Estimates for ideal, clean interfaces

estimated r2SCAN+rVV10 predicts that TbMg (111) (Pm-3m)/GeS (100) (Pnma) (remark: this method failed a lab check: work of separation) has a work of interfacial separation of 2.49 J/m².

estimated r2SCAN+rVV10 predicts that Au (111) (Fm-3m)/SnTe (111) (Fm-3m) (remark: this method failed a lab check: work of separation) has a work of interfacial separation of 0.91 J/m².

estimated r2SCAN+rVV10 predicts that Pm-3m MgAg(110) on P4/mcc NbTe4(100) has a work of interfacial separation of 0.98 J/m².

estimated r2SCAN+rVV10 predicts that Cmcm TaB(111) on Fm-3m TaC(100) has a work of interfacial separation of 3.06 J/m².

estimated r2SCAN+rVV10 gives I-42d CuBSe2(101) on P21 HfZrO4(102) [ferroelectric hafnia (210)] a work of interfacial separation of 1.23 J/m².

estimated r2SCAN+rVV10 gives LaCrO3 (100) (Pnma)/NdGaO3 (001) (Pnma) a work of interfacial separation of 3.27 J/m².

estimated r2SCAN+rVV10 gives Ru (10-10) (P6_3/mmc)/Mo2B (211) (I4/mcm) a work of interfacial separation of 5.7 J/m².

estimated r2SCAN+rVV10 gives the Ir (001)/NaTaO3 (120) interface (remark: this method failed a lab check: a work of adhesion's change between two substrates) a work of separation (WoS) of 1.34 J/m².

estimated r2SCAN+rVV10 gives CoSi2 (110) (Fm-3m)/BaO (100) (Fm-3m) (remark: this method failed a lab check: work of separation) a work of interfacial separation of 0.98 J/m².

estimated r2SCAN+rVV10 predicts that P63/mmc Ti(10-10) on Aea2 Si2CN4(100) (remark: this method failed a lab check: work of separation) has a work of interfacial separation of 2.87 J/m².

estimated r2SCAN+rVV10 gives LuRh2 (111) (Fd-3m)/CaGe2O5 (010) (P-1) (remark: this method failed a lab check: work of separation) a work of interfacial separation of 1.81 J/m².

estimated r2SCAN+rVV10 predicts that the Be (0001)/NiSi (111) interface (remark: this method has passed no lab check, and failed one on pairs that react) has a work of separation (WoS) of 2.84 J/m².